Machine-learning estimates, not calculations

With ML-predicted r2SCAN+rVV10, we obtain for the Mo3Ge (111) [Pm-3n]/AgBr (111) [Fm-3m] interface (remark: this method failed a lab check: work of separation) a work of interfacial separation of 2.3 J/m².
Calculations on the AgScSe2 (10-10) [P-3m1]/SrSnO3 (010) [Pnma] interface with ML-predicted r2SCAN+rVV10 yield a work of interfacial separation of 1.4 J/m².
With ML-predicted r2SCAN+rVV10, we obtain for the RuAl (100) [Pm-3m]/ZnO (10-10) [P63mc] interface (remark: this method failed a lab check: work of separation) a work of interfacial separation of 2.3 J/m².
Calculations on the AuSn4 (001) [Ccce]/LaCuO2 (11-20) [R-3m] interface with ML-predicted r2SCAN+rVV10 (remark: this method failed a lab check: work of separation) yield a work of interfacial separation of 0.7 J/m².
With ML-predicted r2SCAN+rVV10, we obtain for the Cs (110) [Im-3m]/GeTe (11-20) [R3m] interface (remark: this method failed a lab check: work of separation) a work of interfacial separation of 0.8 J/m².
Calculations on the Pt (111) [Fm-3m]/V (100) [Im-3m] interface with ML-predicted r2SCAN+rVV10 yield a work of interfacial separation of 5.9 J/m².
Calculations on the TaSb2 (001) [C2/m]/BaI2 (001) [Pnma] interface with ML-predicted r2SCAN+rVV10 (remark: this method failed a lab check: work of separation) yield a work of interfacial separation of 0.8 J/m².
With ML-predicted r2SCAN+rVV10, we obtain for the Co2B (101) [I4/mcm]/MoO2 (001) [P42/mnm] interface a work of interfacial separation of 2.2 J/m².
Calculations on the Hf2N2S (0001) [P-3m1]/MgGeAs2 (100) [I-42d] interface with ML-predicted r2SCAN+rVV10 yield a work of interfacial separation of 0.9 J/m².
Calculations on the Cr3Si (110) [Pm-3n]/SrNb2O6 (010) [P21/c] interface with ML-predicted r2SCAN+rVV10 (remark: this method failed a lab check: work of separation) yield a work of interfacial separation of 2.6 J/m².
With ML-predicted r2SCAN+rVV10, we obtain for the TbPO4 (100) [I41/amd]/AgGaTe2 (101) [I-42d] interface a work of interfacial separation of 0.4 J/m².
With ML-predicted r2SCAN+rVV10, we obtain for the SrTiO3 (110) [Pm-3m]/Bi2Al4O9 (100) [Pbam] interface a work of interfacial separation of 0.4 J/m².
With ML-predicted r2SCAN+rVV10, we obtain for the LuMg (100) [Pm-3m]/YGa2 (0001) [P6/mmm] interface a work of interfacial separation of 3 J/m².
With ML-predicted r2SCAN+rVV10, we obtain for Ta (110) on Al-terminated Ta2AlC (0001) (remark: this method has passed no lab check, and failed one on pairs that react) a work of separation (WoS) of 4.4 J/m².
Calculations on Fd-3m ScNi2(111) on Fm-3m PaAs(100) with ML-predicted r2SCAN+rVV10 yield a work of interfacial separation of 3.2 J/m².
Calculations on the FePt (001) [P4/mmm]/V3Sb (100) [Pm-3n] interface with ML-predicted r2SCAN+rVV10 yield a work of interfacial separation of 4.6 J/m².
With ML-predicted r2SCAN+rVV10, we obtain for the GaGeTe (0001) [R-3m]/Sr2NI (0001) [R-3m] interface a work of interfacial separation of 0.2 J/m².
With ML-predicted r2SCAN+rVV10, we obtain for the Zr3O (10-11) [R-3c]/Lu2Si2O7 (110) [C2/m] interface (remark: this method failed a lab check: work of separation) a work of interfacial separation of 1.5 J/m².
With ML-predicted r2SCAN+rVV10, we obtain for the AlTi4N3 (0001) [P63/mmc]/RbNdSe2 (10-14) [R-3m] interface (remark: this method failed a lab check: work of separation) a work of interfacial separation of 1.6 J/m².
Calculations on the CoSn (0001) [P6/mmm]/ThSiO4 (110) [I41/amd] interface with ML-predicted r2SCAN+rVV10 (remark: this method failed a lab check: work of separation) yield a work of interfacial separation of 1 J/m².
With ML-predicted r2SCAN+rVV10, we obtain for P63/mmc Co(0001) on P21/m PbTi3O7(001) (remark: this method failed a lab check: work of separation) a work of interfacial separation of 1.6 J/m².
With ML-predicted r2SCAN+rVV10, we obtain for the Ta2C (10-10) [P-3m1]/NbP (101) [I41md] interface a work of interfacial separation of 4.8 J/m².
With ML-predicted r2SCAN+rVV10, we obtain for CoAl (110) on RuO2 (100) (remark: this method has passed no lab check, and failed one on pairs that react) a work of separation (WoS) of 3.2 J/m².
With ML-predicted r2SCAN+rVV10, we obtain for the HfSiS (001) [P4/nmm]/Ca2Ge (001) [Pnma] interface (remark: this method failed a lab check: work of separation) a work of interfacial separation of 0.8 J/m².
With ML-predicted r2SCAN+rVV10, we obtain for Im-3m Ta(110) on P6/mmm ZrB2(11-20) a work of interfacial separation of 4.8 J/m².
With ML-predicted r2SCAN+rVV10, we obtain for the TaMoN (001) [P4/nmm]/RuAs2 (010) [Pnnm] interface (remark: this method failed a lab check: work of separation) a work of interfacial separation of 1.5 J/m².
Calculations on the TiIr3 (110) [Pm-3m]/La2Zr2O7 (110) [Fd-3m] interface with ML-predicted r2SCAN+rVV10 (remark: this method failed a lab check: work of separation) yield a work of interfacial separation of 1.5 J/m².
Calculations on I4/mcm CoSn2(100) on I4/mcm Hf2Si(101) with ML-predicted r2SCAN+rVV10 yield a work of interfacial separation of 2.5 J/m².
With ML-predicted r2SCAN+rVV10, we obtain for CoAl (110) on polar orthorhombic hafnia-structured HfO2 (110) (remark: this method failed a lab check: a work of adhesion's change between two substrates) a work of separation (WoS) of 1.8 J/m².
Calculations on Ru(0001) on YB-ended YB2(11−21) (aluminium diboride structure) with ML-predicted r2SCAN+rVV10 (remark: this method has passed no lab check, and failed one on pairs that react) yield a work of separation (WoS) of 4.4 J/m².
Calculations on the Ca3SiO (100) [Pnma]/NaI (100) [Fm-3m] interface with ML-predicted r2SCAN+rVV10 yield a work of interfacial separation of 0.4 J/m².
Calculations on the Pr2O2Te (101) [I4/mmm]/Gd3BiO3 (001) [C2/m] interface with ML-predicted r2SCAN+rVV10 yield a work of interfacial separation of 2 J/m².